Estimates, from a fitted model

Columns: ML-estimated Young's modulus E [GPa]; ML-estimated energy of formation [eV per atom]
MnSn3Pt 102 -0.37
Pt1.9Rh2.1 290 0.00
TiC0.18N0.82 465 -1.67
Pr2TaLaO7 181 -3.64
Ca0.93K0.07Fe2P2 121 -0.82
SmGa2Si2 108 -0.46
Fe1.52Ge2.48N0.86 203 -0.14
AlCu2Ni 155 -0.29